# Learned estimates of DFT results for materials that may not exist

At the ML-RPBE level, a (116)-oriented surface of YNi3Ge3 in #139 shows an adsorption energy of CO by RPBE of -1.4 eV.